Estimates, from a fitted model

# ML-estimated indentation hardness [GPa]; ML-estimated Young's modulus [GPa]; ML-estimated bulk modulus K [gigapascals]; ML-estimated Debye temperature [K]; ML-estimated room-temperature thermal conductivity [W/(m K)]
Ia-3d Cr5Y3O12: 16.3 239 187 630 6.8
CrPd5: 1.64 168 179 300 23.8
Fe5Ti2KO12: 8.3 158 150 530 4.25
Ru0.89Os0.076Fe0.004Ir0.03As2: 9.9 255 159 440 10.2
HoV3B10: 25.8 464 226 920 29.5
Co1.78Cr0.22FeGe: 6.0 196 202 410 29.0
Rh0.978Ru0.026Pt0.006Au0.0012Ni0.0048As: 7.3 180 172 320 6.7
Sr4SiRuO4: 6.4 111 79 340 1.49
Fd-3m Tm0.8Y0.2P2: 7.8 134 88 360 4.89
MgHo2C2: 7.7 153 108 370 15.3
BeSiSb2: 6.3 102 66 340 37.7
CsF0.2Cl0.8: 0.277 21.6 18.1 160 0.57
AuGe2: 4.20 94 94 240 18.4
B0.99Ge0.11Rh: 16.4 295 263 510 20.4
Cmmm GaCr2B2: 10.1 331 191 690 16.7
Sn13Co4Nd3: 3.66 112 85 270 12.3